1. La₂Si₂O₇ (space group #2), Ni_La: ML-HSE06 (remark: further charges may be stable) (+/0) charge transition level above the VBM 0.43 eV
2. Cu₂W₄O₁₁ (space group #15): ML-PBEsol estimated electronic band gap 0.00 eV
3. osmium(0001) bonded to silica(0001) (quartz structure): ML-r2SCAN+rVV10 with HSE06 band edges n-type Schottky barrier 3.21 eV
4. R3m molybdenum disulfide (0001)/I4/mmm praseodymium oxytelluride (101) stack: ML-r2SCAN+rVV10 with HSE06 band edges (remark: 4f levels left out) valence band offset of MoS₂ with respect to Pr₂O₂Te -1.00 eV
5. TiIr₃O₈ (space group #206): ML-HSE06 (remark: without LO-TO splitting) highest Γ-point phonon frequency 740 1/cm
6. TiAu₂Li₂ (space group #63): ML-r2SCAN formation energy per atom -0.46 eV per atom
7. Fdd2 silver(III) oxide (110)/P3̄m1 Ba₅Ta₄O₁₅(0001): ML-r2SCAN+rVV10 (remark: this method failed a lab check) work of separation W_sep 1.07 J m⁻²
8. S3As2Te (space group P-62m): ML-r2SCAN+rVV10 plasma frequency ωp 2.21 eV
9. MnSi₃Ni₆Ru₂Pt₄ (space group #166): ML-r2SCAN estimated electronic band gap 0.00 eV
10. Sc₂Ge₃ (space group #71): ML-r2SCAN (remark: without LO-TO splitting) highest Γ-point phonon frequency 260 1/cm
11. Pd₈Au₇In₃ (space group #65), (100) facet: an ML model of the study of adsorption in HSE06+D4 (starting from r2SCAN's structures) C* adsorption energy ΔE_ads (hybrid DFT, HSE06+D4) 4.04 eV
12. Sr₂Pt (space group #62): ML-r2SCAN plasma frequency ωp 2.15 eV